Calculated results with some random noise added

{"compound": "polar orthorhombic HfO2", "space_group": "Pca21", "system": "O_i-O_i complex", "method": "approximate HSE06 hybrid DFT", "E(0/+2) - E_VBM [eV]": 1.48}
{"compound": "quartz (SiO2)", "space_group": "P3221", "system": "Al_Si-F_i complex", "method": "approximate HSE06 hybrid DFT", "remark": "Al_Si–F_i can rearrange into a lower defect", "E(-2/-1) - E_VBM [eV]": 3.54}
{"compound": "hexagonal BN", "system": "Be_B-Mg_B complex", "method": "approximate HSE06 hybrid DFT", "remark": "Be_B–Mg_B(0) has rearranged away from the named sites", "binding energy Eb (neutral defects, energy cost of separating the pair) [eV]": 2.24}
{"compound": "monoclinic InGaZnO4", "space_group": "P2/m", "system": "O_i-O_i complex, alloy in an ordered configuration", "method": "approximate HSE06 hybrid DFT", "E(-2/0) - E_VBM [eV]": 2.5}
{"compound": "rocksalt MgO", "system": "N interstitial migration, charge state +1, unpaired electrons: 2", "method": "approximate r2SCAN meta-GGA", "3D migration energy barrier Em [eV]": 2.83}
{"compound": "3C-SiC", "space_group": "F-43m", "system": "C_Si-O_C complex", "method": "approximate HSE06 hybrid DFT", "binding energy Eb (EF at midgap, energy cost of separating the pair) [eV]": 1.36}
{"compound": "wurtzite AlN", "space_group": "P63mc", "system": "C on N's site next to Ga on Al's site", "method": "approximate HSE06 hybrid DFT", "binding energy Eb (C_N^× + Ga_Al^× ⇌ (C_N–Ga_Al)^×, energy cost of separating the pair) [eV]": 0.38}
{"compound": "bixbyite In2O3", "space_group": "Ia-3", "system": "N on O's site next to Zr on In's site", "method": "approximate HSE06 hybrid DFT", "E(0/+2) - E_VBM [eV]": 1.62}
{"compound": "zincblende AlAs", "space_group": "F-43m", "system": "Be_Al-C_As complex", "method": "approximate HSE06 hybrid DFT", "binding energy Eb (Be_Al′ + C_As′ ⇌ (Be_Al–C_As)′′, energy cost of separating the pair) [eV]": -1.32}
{"compound": "diamond cubic Si", "system": "Zn_Si-Cu_i complex", "method": "approximate HSE06 hybrid DFT", "binding energy Eb (neutral defects, energy cost of separating the pair) [eV]": 1.77}
{"compound": "zinc-blende GaSb", "space_group": "F-43m", "system": "Ga on Sb's site next to interstitial H", "method": "approximate HSE06 hybrid DFT", "binding energy Eb (Ga_Sb′′ + H_i^• ⇌ (Ga_Sb–H_i)′, energy cost of separating the pair) [eV]": 1.6}
{"compound": "zincblende ZnSe", "system": "H interstitial migration, charge state -1", "method": "approximate r2SCAN meta-GGA", "3D migration energy barrier Em [eV]": 0.83}
{"compound": "α-quartz GeO2", "system": "point defect Mg_Ge", "method": "approximate HSE06 hybrid DFT", "remark": "the host may rearrange around Mg_Ge(0)", "E(-1/0) - E_VBM [eV]": 2.58}
{"compound": "hafnon (HfSiO4)", "system": "B_Si-B_Si complex", "method": "approximate HSE06 hybrid DFT", "binding energy Eb (B_Si′ + B_Si′ ⇌ (B_Si–B_Si)′′, energy cost of separating the pair) [eV]": -0.49}
{"compound": "molybdenite (MoS2)", "space_group": "P63/mmc", "system": "Cl_S-F_S complex", "method": "approximate HSE06 hybrid DFT", "E(0/+1) - E_VBM [eV]": 0.22}
{"compound": "hexagonal GaN", "system": "C_N-Si_Ga complex", "method": "approximate HSE06 hybrid DFT", "E(0/+1) - E_VBM [eV]": 0.45}
{"compound": "β-Ga2O3", "system": "C_O-Fe_Ga complex", "method": "approximate HSE06 hybrid DFT", "E(+1/+3) - E_VBM [eV]": 2.81}
{"compound": "orthorhombic Si2N2O", "space_group": "Cmc21", "system": "F_O-P_Si complex", "method": "approximate HSE06 hybrid DFT", "remark": "some electrons of F_O–P_Si(-4) may be the host's own; F_O–P_Si(-4) may not be converged; some electrons of P_Si(-3) may be the host's own", "binding energy Eb (F_O′ + P_Si′′′ ⇌ (F_O–P_Si)′′′′, energy cost of separating the pair) [eV]": 1.37}
{"compound": "zincblende GaP", "system": "Vac_Ga-Vac_P complex", "method": "approximate HSE06 hybrid DFT", "E(+1/+2) - E_VBM [eV]": -0.58}
{"compound": "theta-Al2O3", "system": "Hf_Al-Vac_Al complex", "method": "approximate HSE06 hybrid DFT", "binding energy Eb (Hf_Al^• + Vac_Al′′ ⇌ (Hf_Al–Vac_Al)′, energy cost of separating the pair) [eV]": 1.06}
{"compound": "zincblende SiGe", "system": "Vac_Ge-Vac_Ge complex, alloy in an ordered configuration", "method": "approximate HSE06 hybrid DFT", "remark": "v_Ge–v_Ge(-1) can rearrange into a lower defect; v_Ge(-1) can rearrange into a lower defect", "binding energy Eb (EF at midgap, energy cost of separating the pair) [eV]": 1.92}
{"compound": "zinc-blende GaAs", "space_group": "F-43m", "system": "O on As's site", "method": "approximate HSE06 hybrid DFT", "remark": "the host may rearrange around O_As(-1)", "E(-1/+1) - E_VBM [eV]": 0.95}
{"compound": "hcp Ru", "system": "Ru-vacancy-assisted migration of Ru-site Al", "method": "approximate r2SCAN meta-GGA", "3D migration energy barrier Em [eV]": 2.54}
{"compound": "zincblende InP", "system": "In-vacancy-assisted migration of In-site Be, charge state -4", "method": "approximate r2SCAN meta-GGA", "remark": "The guest and the vacancy have formal charges of one sign, so they may repel, and be kept together only by the definition", "3D migration energy barrier Em [eV]": 1.88}